Properties predicted by machine learning for known or invented materials (not simulated directly)

ML-r2SCAN+D4 run on Cd3O(OLi)4 [P-3m1] finished: formation energy from the elements = -1.64 eV per atom
ML-r2SCAN+rVV10 run on amorphous Y48Hf35Ta17 oxide (remark: a learned potential made the glass) finished: density = 7.34 g/cc
ML-r²SCAN run on amorphous Fe56B28Mo16 (remark: a learned potential made the glass) finished: E_form = 0.03 eV per atom
ML-r2SCAN+rVV10 run on Sc₆TeS₁₂ [No. 148] finished: estimated band gap = 0.66 eV
ML-r²SCAN run on ThTcTa₂O₃ [No. 67] finished: B0 = 223 GPa
ML-r²SCAN run on Cu, rhodium dissolved at low concentration finished: impurity solution energy relative to its pure element = 0.00 eV
ML-r²SCAN run on AgPbZrVO6 [R3m] finished: isotopically pure average lattice thermal conductivity at 300 K (r2SCAN, BTE) = 1.36 W/mK
ML-HSE06 + spin-orbit coupling run on In₀.₆₈₇₅Al₀.₃₁₂₅P–Al₀.₉₃₇₅Ga₀.₀₆₂₅Sb heterointerface grown on AlAs₀.₁₂₅Sb₀.₈₇₅(110) (remark: this method failed a lab check) finished: barrier height for electrons going from In₀.₆₈₇₅Al₀.₃₁₂₅P to Al₀.₉₃₇₅Ga₀.₀₆₂₅Sb = 0.88 eV
ML-r²SCAN run on Al, silicon dissolved at low concentration finished: impurity solution energy relative to its pure element = 0.66 eV
ML-r2SCAN+rVV10 with HSE06 band edges run on ML WSe₂ supported on Au(100) (remark: this method failed a lab check) finished: ΦBn = 0.93 eV
ML-r2SCAN+rVV10 with HSE06 band edges run on cubic SrHg(100)/tetragonal Ba₂PbO₄(112) stack, fit 3 (remark: this method failed a lab check) finished: ΦBn = -0.32 eV
ML-r2SCAN+U run on YCoTeO6 [P-31c], at 300 K finished: monoisotopic lattice thermal conductivity = 14.7 W/mK
ML-r2SCAN+rVV10 run on (H3O)4HfTaF12 [Pc] finished: shear modulus G = 9.9 GPa
ML-HSE06 run on LaTa₃O₉(012) [No. 62], from the bulk band edges finished: ionization potential = 7.45 eV
ML-r²SCAN run on Mg2Al3US8 [R-3m] finished: electron effective mass = 0.63 m0
ML-r²SCAN run on AlVO₄(041) [No. 63] finished: ionization potential = 8.13 eV
ML-r²SCAN run on LaFeNi8Ge4 [Fmm2], (113) surface finished: workfunction = 4.21 eV
ML-r²SCAN run on ZnWMoN₄(11-20) [No. 160] finished: ionization potential = 4.10 eV
ML-HSE06+D3 run on K2TiBr6 [R-3] finished: estimated band gap = 2.66 eV
ML-r²SCAN run on melt-quenched amorphous Te₀.₇₉Si₀.₁₂La₀.₀₉O₁.₉₆ (remark: a learned potential made the glass) finished: DC dielectric constant = 19.3
ML-r²SCAN run on Mg5Si3B [P63/mcm], (21-30) surface finished: surface formation energy = 0.89 J m⁻²
ML-r²SCAN run on Hf [No. 194], niobium dissolved at low concentration finished: impurity solution energy relative to its pure element = 0.64 eV
ML-HSE06 + spin-orbit coupling run on In₀.₇₅Ga₀.₂₅As₀.₈₁₂₅Sb₀.₁₈₇₅–In₀.₇₅Al₀.₁₈₇₅Ga₀.₀₆₂₅As heterointerface grown on GaSb(001) (remark: this method failed a lab check) finished: barrier height for electrons going from In₀.₇₅Ga₀.₂₅As₀.₈₁₂₅Sb₀.₁₈₇₅ to In₀.₇₅Al₀.₁₈₇₅Ga₀.₀₆₂₅As = 0.18 eV
ML-r²SCAN run on Ca₃B₇Os₂Rh₁₂W₂ [No. 6] finished: shear modulus G = 106 GPa